Provenance: each value below was estimated by a machine-learned model emulating the named method, and none was calculated or measured. Some random noise has been added.

With ML-estimated DFT-r2SCAN, the segregation energy for substitutional Mg at the interface of Ge (111) with an overlayer of Zr2Si (relaxed from COD 2310931) (remark: an idealized interface) is -1.9 eV.
At the ML-estimated DFT-r2SCAN level, the interface segregation energy (referenced to the dopant inside the semiconductor, negative if the best interface site attracts it) for an interface between TiSi2 and Ge (001) containing interstitial Sc (remark: an idealized interface) is -2.9 eV.
[ML-estimated DFT-r2SCAN] The segregation energy per atom (most stable interface position minus a position inside the semiconductor) for an interstitial Ta atom where Yb3Ge5 meets Ge (001) (remark: an idealized interface) is -2.59 eV.
The ML-estimated DFT-r2SCAN prediction for the energy of segregation (dopant at the optimal interface site minus dopant in the semiconductor) of the Cu_i defect sitting between the Al film and the Ge (001) surface (remark: an idealized interface) is about -2.46 eV.
